Calculated results with some random noise added

- monoclinic HfO2, Ba substituting for Hf in the first coordination shell of an extra Cu atom between lattice sites: approximate HSE06 energy gain upon Ba_Hf(-1) + Cu_i(+2) → Ba_Hf–Cu_i(+1) 0.3 eV